Approximate values from a learned model for known or invented materials (not calculations):

K5H5C8N2O6 (P4/nmm)
functional: ML-r2SCAN+rVV10
cohesive energy: 4.94 eV/atom

tetragonal Ni9Pd2Hf (P4/mmm)
functional: ML-r²SCAN
spin polarisation of current: 32 %

tetragonal PtPd7Sc2Mg3 (P4/mmm)
functional: ML-r²SCAN
resistivity times mean free path: 16.2 ×10⁻¹⁶ Ω m²

orthorhombic Se7H6NNaO3S2 (P212121)
functional: ML-r2SCAN+rVV10 shifted to the HSE06 gap
efficiency of an ideal solar cell 0.5 μm thick by direct absorption: 9.6 %

triclinic MgCd2Ge3Pb6Se6S6 (P-1)
functional: ML-r2SCAN+SOC
r2SCAN gap with the coupling: 0.74 eV

Ag4CdGe2S7 (Cc), Cd on Ag's site
functional: ML-r2SCAN with HSE06 band edges
remark: further charges may be stable
transition level below conduction band (+1/0): 0.00 eV

monoclinic Y3Ba5K2As2F13 (C2/c)
functional: ML-r2SCAN+rVV10 shifted to the HSE06 gap
refractive index at long wavelengths: 2.14

orthorhombic Ac2InSe5H (Cmc21)
functional: ML-r2SCAN+SOC
conduction spin splitting coefficient α: 0.1039 eV Å

rhombohedral Al2Zr3Ba4TeO15 (R-3c)
functional: ML-r2SCAN shifted to the HSE06 gap
birefringence at long wavelengths: 0.030

Gd2BaO4 (P-1)
functional: ML-r2SCANh, of the electrons alone, at long wavelengths
refractive index: 1.95

rhombohedral Al4Ir2Sc (R-3m)
functional: ML-r²SCAN
cohesive energy with spin-orbit coupling: 5.38 eV/atom

monoclinic BeZn2O3 (Cc), neutral O vacancy
functional: ML-r²SCAN
change of the net moment by a vacancy: 0.000 μB

monoclinic Sr2Ba3S5O20 (P2/c), (010)-oriented surface
functional: ML-r²SCAN
filled surface states above valence top: 0.360 eV

AcBO3 (Pnma), (100) surface
functional: ML-r²SCAN
predicted gap at face: 4.44 eV

trigonal H4PbC8N4O2 (P3m1)
functional: ML-r2SCAN+SOC
r2SCAN gap with the coupling: 2.83 eV

monoclinic Ge5As5Pb2Se16 (C2/m)
functional: ML-r²SCAN
states at the Fermi level: 0.178 per eV per atom

rhombohedral Re2Cu3O10 (R-3m)
functional: ML-r2SCAN+U
largest atomic moment: 0.68 μB

monoclinic Mg2Li3SbO6 (C2/m)
functional: ML-r²SCAN
predicted least direct gap with spin-orbit coupling: 4.82 eV

monoclinic SrSO4 (C2/m)
functional: ML-r²SCAN
highest phonon frequency: 1271 cm-1

orthorhombic ZnPt3PdB3 (Pmmm)
functional: ML-r²SCAN
resistivity times mean free path along best axis: 12.3 ×10⁻¹⁶ Ω m²

BC35N2 (Cm)
functional: ML-r²SCAN
plasmonic quality −ε1/ε2 at 633 nm: 0.00

monoclinic Li6H12IrRh (C2)
functional: ML-r²SCAN
reflectance below the gap: 0.108

tetragonal Au2CuF8 (I-4)
functional: ML-r2SCAN shifted to the HSE06 gap
refractive index at 589 nm (across c): 1.76

tetragonal IrYSi3 (I4mm)
functional: ML-r²SCAN
magnon bandwidth: 142 meV